Values estimated by a neural network for possibly hypothetical materials (not simulated directly)

When amorphous Nb$_{0.48}$Al$_{0.31}$Sn$_{0.21}$O$_{2.08}$ is calculated with ML-r2SCAN+rVV10 (remark: a learned potential made the glass), the formation energy is -2.72 eV/atom.